## cubic Cu3VTe4 [P-43m]
ML-r2SCAN and r2SCAN+rVV10 results
total (electronic + ionic) dielectric constant: 11.2

## cubic Lu4N3 [I-43m]
ML-DFT-r2SCAN results
estimated energy gap: 0.00 eV